Estimates, from a fitted model

Columns: ML-estimated elastic constant C33 [gigapascals]; ML-estimated modulus of compression [GPa]; ML-estimated Debye θ [kelvin]; ML-estimated thermal conductivity [W/(m K)]; ML-estimated volume per atom [Å³]
Mg0.99Mn0.01O2H2 is 48.8 40.8 576 15.7 8.19
HoWO₄ is 333 176 409 4.34 12.37
F2 is 11.0 4.01 157 2.33 15.15
AlZn₄P₅O₁₈ is 149 81 472 2.67 12.40
Sr₃As₂O₈ is 202 82 388 2.49 13.89
Li0.06GaAg0.94Te2 is 61 40.6 180 1.28 29.5
Mg₀.₉₄Y₀.₀₆ (P6₃/mmc, #194) is 71 38.0 388 50 24.0
KCu₃ is 57 39.5 219 63 21.4
Ni₂As is 239 165 298 13.7 12.21
Co₀.₉₈Mn₀.₀₂O₂H₂ is 63 53 441 6.6 8.03
CaIF is 20.7 24.4 207 2.33 25.0
TaC₁.₇₇₃Si₀.₁₉₇ (P6/mmm, #191) is 531 280 550 20.7 10.40
CeMg2 is 66 37.7 244 12.1 28.0